Rough figures, taken from calculations and perturbed at random

c-Si, As on Si's site next to interstitial C | approximate HSE06 | pair binding energy at total charge -1: 0.82 eV
Hf0.5Zr0.5O2 in hafnia's polar orthorhombic form, with Hf and Zr in alternate (001) planes, substitutional Ta on the Hf site with Al at a site normally held by Hf as its nearest neighbour | approximate HSE06 | binding energy of the pair in charge state -2: 0.01 eV
alpha-quartz SiO2, C_O-F_i pair | approximate HSE06 (remark: C_O–F_i can rearrange into a lower defect; F_i can rearrange into a lower defect) | binding energy for C_O(0) + F_i(0) → C_O–F_i(0): 4.54 eV
germanium, single C atom replacing Ge paired with Bi substituting for Ge at nearest-neighbour distance | approximate HSE06 | defect-pair binding energy for Bi_Ge(+1) + C_Ge(0) + e⁻ → Bi_Ge–C_Ge(0): 0.15 eV
ferroelectric orthorhombic HfO2, one Ta atom in place of a host Hf atom next to the Al_Hf substitutional defect | approximate HSE06 (remark: some electrons of Al_Hf–Ta_Hf(-3) may be the host's own) | fixed-charge binding energy for Al_Hf(-1) + Ta_Hf(-2) → Al_Hf–Ta_Hf(-3): 0 eV
zinc-blende ZnTe, Cl_Te substitutional defect adjacent to the N-on-Te substitution | approximate HSE06 | binding energy with pair and constituents neutral: 2.91 eV
bixbyite In2O3, Sn at a site normally held by In paired with substitutional Sn on the In site at nearest-neighbour distance | approximate HSE06 | binding energy (positive if they attract) (between neutral defects): 0.11 eV
4H-SiC [P63mc], 1NN complex of the C-on-Si substitution with Al substituting for Si | approximate HSE06 | binding energy (positive if they attract) (between neutral defects): 0.48 eV
Si2N2O [Cmc21], interstitial H next to interstitial H | approximate HSE06 | energy gain upon H_i(+1) + H_i(+1) → H_i–H_i(+2): -1.45 eV
monoclinic Ga2O3, nearest-neighbour pair of a vacancy left by a missing O atom and the Zn_Ga substitutional defect | approximate HSE06 | neutral complex dissociation energy: 2.61 eV
wurtzite AlN [P63mc], Ga on Al's site next to a vacancy of N | approximate HSE06 | binding energy (attraction positive) for Ga_Al(0) + v_N(-1) → Ga_Al–v_N(-1): 1.05 eV
sapphire (Al2O3), N on the O site paired with Y at an Al site | approximate HSE06 | binding energy (attraction positive) for N_O(+1) + Y_Al(0) → N_O–Y_Al(+1): 0.84 eV
B4 ZnO, In on Zn's site next to Si on Zn's site | approximate HSE06 | Fermi-level-dependent binding energy at the conduction band's bottom: -0.88 eV
zircon-type HfSiO4, vacancy left by a missing O atom and a vacancy left by a missing O atom side by side | approximate HSE06 | association energy for v_O(-2) + v_O(-2) → v_O–v_O(-4): -0.51 eV